{"formula": "Si16TaV15", "sg": "Cm", "xc": "ML-LDA", "bulk modulus [GPa]": 209}
{"formula": "As2K2Li2Zn", "sg": "R-3m", "case": "(10-11) face", "xc": "ML-r2SCAN+rVV10", "ionization potential [eV]": 2.8}
{"formula": "Ag2P2Zr", "sg": "Pnma", "case": "(210) face", "xc": "an ML model of the study of adsorption in HSE06+D4 (starting from r2SCAN's structures)", "adsorption energy of H by HSE06+D4 [eV]": 0.0}
{"formula": "amorphous P0.9La0.1O1.29N0.14 on Ge", "xc": "ML-r2SCAN with hybrid band edges", "remark": "a learned potential made the glass; this method failed a lab check", "electron barrier [eV]": 4.5}
{"formula": "hexagonal TaB2(10-11) contact to monoclinic TaON(100)", "xc": "ML-r2SCAN+rVV10 with HSE06 band edges", "remark": "this method failed a lab check", "electron barrier [eV]": 0.4}
{"formula": "Cu2Ga2Mg6Se11Zn", "sg": "P-4", "xc": "ML-r2SCAN+rVV10", "hole mass [m_e]": 1.9}
{"formula": "Ni2LaAlSi2O9", "sg": "P3m1", "xc": "ML-HSE06", "predicted band gap [eV]": 5.1}
{"formula": "Pb(001)/LaInO3(100)", "xc": "ML-r2SCAN+rVV10 with HSE06 band edges", "electron barrier [eV]": 1.3}
{"formula": "Ag2Pd5Zn", "sg": "I4/mmm", "xc": "ML-r2SCAN, from the Fermi surface", "mean plasma frequency [eV]": 5.0}
{"formula": "Cr2STa8", "sg": "C2/m", "case": "(11-1) face", "xc": "ML-r2SCAN", "surface energy [J/m2]": 2.5}
{"formula": "V5W4Cu", "sg": "C2/m", "xc": "ML-r2SCAN+rVV10", "formation energy [eV/atom]": 0.0}
{"formula": "Ta2Co on AlGaN2(0001)", "xc": "ML-r2SCAN", "interface energy [J/m²]": 1.0}
{"formula": "Na4O3Sr", "sg": "P4_2/nmc", "case": "(001) face", "xc": "ML-r2SCAN+rVV10", "surface energy [J/m2]": 0.6}
{"formula": "Bi2Ca3S6", "sg": "R-3m", "case": "neutral point defect V_Ca, under calcium-rich conditions", "xc": "ML-r2SCAN+rVV10", "formation energy [eV]": 6.8}
{"formula": "Cu2Hf13Mn11Pb13", "sg": "R3", "xc": "ML-r2SCAN", "bulk modulus [GPa]": 87}
{"formula": "Al2Se", "sg": "Pm", "xc": "ML-r2SCAN", "predicted band gap [eV]": 0.0}
{"formula": "K0.5Ag0.5NbO3/CaSn0.5Ge0.5O3 heterojunction, coherently strained to (001)-oriented SrTiO3", "xc": "an ML model of a dielectric-dependent hybrid + spin-orbit coupling", "remark": "this method failed a lab check", "electron barrier from the first layer into the second [eV]": 1.1}
{"formula": "Fm-3m Al(110) on P6/mmm YGa2(11-20), fit 3", "xc": "ML-r2SCAN+rVV10", "remark": "this method failed a lab check", "work of separation [J/m²]": 2.0}
{"formula": "Na2O5SiZr", "sg": "P2_1/c", "xc": "ML-r2SCAN", "formation energy [eV/atom]": -3.0}
{"formula": "Mg3NbO8Ta", "sg": "P-1", "case": "paired Mg-on-Nb and Nb-on-Mg antisites, charge: 0", "xc": "ML-r2SCAN", "energy to exchange two nearby atoms [eV]": 1.2}
{"formula": "Cl4H3K", "sg": "R-3c", "xc": "ML-r2SCAN", "remark": "without LO-TO splitting", "highest zone-center phonon [cm-1]": 1881}
{"formula": "zircon-type HfSiO4(100)/orthorhombic LaFeO3(100) interface", "xc": "ML-r2SCAN+rVV10 with HSE06 band edges", "valence offset (film less substrate) [eV]": -1.2}
{"formula": "AlCs6Sb3", "sg": "P2_1/m", "case": "at 300 kelvin", "xc": "ML-r2SCAN+rVV10", "isotopically pure lattice thermal conductivity [W/(m K)]": 0.4}
{"formula": "S0.75Ge0.25 glass", "xc": "ML-r2SCAN+D3", "remark": "a learned potential made the glass", "formation energy [eV/atom]": -0.2}